N_O in Gd2O3 in R-3c, No. 167 was studied in ML-HSE06 hybrid DFT (remark: further charges may be stable), where its transition level above valence band (0/-1) equals 2.3 eV.